{"compound": "Ra2Sr4Se3F2", "space_group": "R3m, No. 160", "method": "ML-r2SCAN+rVV10", "largest principal plasma frequency [eV]": 1.96}
{"compound": "Ca3Tl4Ga2O10", "space_group": "P1, No. 1", "method": "ML-r2SCAN + spin-orbit coupling", "coefficient α of the SOC-induced valence-band spin splitting [eV Å]": 0.1364}
{"compound": "Zr2Cu6Pd3Ru3", "space_group": "C2, No. 5", "method": "ML-r2SCAN", "spin polarisation of the current [%]": 6}
{"compound": "RbGaPbS4", "space_group": "P21/c", "method": "ML-r2SCAN and r2SCAN+rVV10", "refractive index anisotropy (Δn)": 0.301}
{"compound": "Ag2H6P2S", "space_group": "P-1, No. 2", "method": "ML-r2SCAN+rVV10", "estimated hydrostatic deformation potential of the lowest direct gap (dE/d ln V) [eV]": 0.79}
{"compound": "DyPtSb", "space_group": "P63mc, No. 186", "method": "ML-r2SCAN", "shear sound velocity [km/s]": 1.97}
{"compound": "Mg5ZnCu4Pd4", "space_group": "Cmce, No. 64", "method": "ML-r2SCAN", "interband contribution to ε_2 at 3 eV": 7.74}
{"compound": "Ti3Ga/GaP (001) Schottky contact", "method": "ML-r2SCAN with HSE06 band edges", "remark": "this method failed a lab check", "barrier height Φ_Bp [eV]": 1.22}